A fitted model's guesses for materials that may not exist:

With ML-HSE06 hybrid DFT, we obtain for interstitial H in BaCu2Se2 (Pnma) (remark: further charges may be stable) a trap level E_t − E_v (-/0) of 0.79 eV.
With ML-r2SCAN with HSE06 band edges, we obtain for Cr on Zn's site in Cs3ZnH5 (I4/mcm) (remark: further charges may be stable) a trap level E_t − E_v (-/0) of 3.31 eV.
Calculations on a missing O atom in Si3O4 (P4_2/mbc) with ML-r2SCAN with HSE06 band edges (remark: further charges may be stable) yield a trap level E_t − E_v (-/0) of 3.24 eV.
Calculations on Li at the Cd position in ordered CdTe0.75S0.25 (Pmm2) with ML-r2SCAN+rVV10 with HSE06 band edges (remark: further charges may be stable) yield a trap level E_t − E_v (-/0) of 0.03 eV.
Calculations on a missing Se atom in SnSe2 (P4_2/nmc) with ML-DD-RSH-CAM (remark: further charges may be stable) yield a trap level E_t − E_v (-/0) of 1.34 eV.
With ML-r2SCAN with HSE06 band edges, we obtain for Al at the Sn position in Sn3N4 (Fd-3m) (remark: further charges may be stable) a trap level E_t − E_v (-/0) of 0.25 eV.
Calculations on a missing Sc atom in Li2GdScF8 (I-4) with ML-DD-RSH-CAM (remark: further charges may be stable) yield a trap level E_t − E_v (-/0) of 3.84 eV.
Calculations on Fe on Zn's site in Sr2ZnS3 (Pnma) with ML-r2SCAN with HSE06 band edges (remark: further charges may be stable) yield a trap level E_t − E_v (-/0) of 2.85 eV.
Calculations on Li at the Ca position in CaB4S7 (Pmn2_1) with ML-HSE06 hybrid DFT (remark: further charges may be stable) yield a trap level E_t − E_v (-/0) of 0.38 eV.
Calculations on Ni at the In position in CdIn4P4Te (R3m) with ML-r2SCAN+rVV10 with HSE06 band edges (remark: further charges may be stable) yield a trap level E_t − E_v (-/0) of 0.28 eV.
With ML-HSE06 hybrid DFT, we obtain for In at the Si position in Os2HfSi (Fm-3m) (remark: further charges may be stable) a trap level E_t − E_v (-/0) of 0.00 eV.
Calculations on an Au self-interstitial in CuAuSe (Pnma) with ML-r2SCAN+rVV10 with HSE06 band edges (remark: further charges may be stable) yield a trap level E_t − E_v (-/0) of 0.83 eV.